Estimated by a model fitted to DFT

| crystal | symmetry | system | theory | binding energy for E_F pinned at the valence band's top [eV] |
|---|---|---|---|---|
| zinc-blende GaAs | F-43m | complex of fluorine replacing an arsenic atom and lanthanum in place of one gallium atom | ML-predicted HSE06 | 1.05 |